Surrogate-model predictions

We ran surrogate r2SCAN+rVV10 on P63/mmc PtSn(10-10) on a Pm-3m BaSnO3(100) substrate (remark: this method failed a lab check: work of separation) and found that its interface separation energy is 1.4 J m⁻². When P63/mmc Be(10-11) on a F-43m SiC(110) substrate is calculated with surrogate r2SCAN+rVV10 (remark: this method failed a lab check: work of separation), the interface separation energy is 3.01 J m⁻². We ran surrogate r2SCAN+rVV10 on C2/m MnPS3(001) on P21/c Ba2TiO4(010) and found that its interface separation energy is 0.34 J m⁻². When MgAl2O4(001) (spinel type) covered by Ba(110) is calculated with surrogate r2SCAN+rVV10 (remark: this method failed a lab check: a work of adhesion's change between two substrates), the work of interfacial separation per unit area is 0.5 J m⁻². When Fm-3m Ca(100) on a Pm-3m CsCl(110) substrate is calculated with surrogate r2SCAN+rVV10 (remark: this method failed a lab check: work of separation), the interface separation energy is 0.35 J m⁻². We ran surrogate r2SCAN+rVV10 on R-3m Sb2Te2Se(0001) on Fm-3m Rb2Se(111) and found that its interface separation energy is 0.21 J m⁻². We ran surrogate r2SCAN+rVV10 on Cmcm ScGe(001) on a R-3m PtTe(0001) substrate and found that its interface separation energy is 1.09 J m⁻². We ran surrogate r2SCAN+rVV10 on Pbcn FeAl3Si2(001) on a Pm-3m SmRh(111) substrate and found that its interface separation energy is 3.8 J m⁻².